Machine-learning estimates, not calculations

o-hafnia (Pca2_1), lutetium at the hafnium position complexed with a hafnium vacancy defect (Lu_Hf–Vac_Hf) | surrogate hybrid DFT (HSE06) | pairing energy for (Lu_Hf-Vac_Hf)^{3-} formed from Lu_Hf^{-} + Vac_Hf^{2-} (> 0 is attractive): -0.08 eV
4H-silicon carbide (P6_3mc), arsenic at the silicon position complexed with barium at the silicon position (As_Si–Ba_Si) | estimated hybrid DFT (HSE06) | pairing energy for (As_Si-Ba_Si)^{0} formed from As_Si^{+} + Ba_Si^{-} (> 0 is attractive): 0.65 eV